Approximate values: calculated results with some random noise added.

If approximate DFT (r2SCAN) is used for Mn_Ga or Mn_In at the In0.25Ga0.75As/GaAs(001) interface (1.56×10¹⁴ per cm²), the resulting relative energy when substituting for Ga in the first GaAs atomic layer (main interface site = 0) is 0.14 eV.
If you need the ΔΦBn for a-Ti0.50Si0.50/Si contact sample #24 with Si-site Se in the film (site #12, neighbors 5 × Ti, 3 × Si), approximate r²SCAN (VASP, relaxed) gives about -0.1 eV.
What does approximate DFT (r2SCAN) give for the E_bind (Ca_Al^0 + La_Al^0 ⇌ (Ca_Al-La_Al)^0, positive if bound) of a Ca_Al-La_Al pair in sapphire (Al2O3)? about 0.72 eV.
Approximate hybrid DFT (HSE06) interface segregation energy with respect to a bulk-like site in InP for Mg_Ga or Mg_In at the In0.5Ga0.5As/InP(001) interface (1.43×10¹⁴ per cm²): -0.1 eV.
The short answer is that the approximate hybrid DFT (HSE06) E_mig for 3D diffusion for vacancy-assisted diffusion of substitutional Se on As sites in BAs (F-43m, zinc-blende, q = 0) (remark: In r2SCAN the search met a form with two or more host atoms on other elements' sites, 4.9 eV under the path's top; The r2SCAN search in 64 sites also met a path whose top is at only about 6.1 eV; The program warned of unstable_filling at the lowest form or on the highest hop, so an electronic state may not be the lowest; At the highest saddle the closed shell isn't the lowest electronic state) is 6.89 eV.
If you need the migration energy barrier along the [0 0 1] direction for migration of the He interstitial in GeO2 (P3121, α-quartz, q = 0), approximate DFT (r2SCAN) gives about 0.10 eV.
Question: For LiTl(100) grown on ZrMo2(100), what is the separation work in approximate r²SCAN+rVV10? Answer: about 2.82 J m⁻².
